Predictions of a model fitted to DFT for materials that may not exist.

[ML-r²SCAN with HSE06's shift] amorphous Pb0.36Al0.36Si0.28Ox (remark: a learned potential made the glass; this method failed a lab check): estimated Tauc gap = 3.97 eV
[ML-r2SCAN] MnRa2Si2O7 (space group P-42_1m) (remark: without LO-TO splitting): highest zone-center phonon = 977 cm-1